Machine-learning estimates, not calculations

With ML-estimated r2SCAN+rVV10, we obtain for the InSb(110)/CaCN2(01-12) interface a separation work of 0.3 J/m2.
With ML-estimated r2SCAN+rVV10, we obtain for P21/c MoO2(100) on Fm-3m Co(110) a separation work of 2.1 J/m2.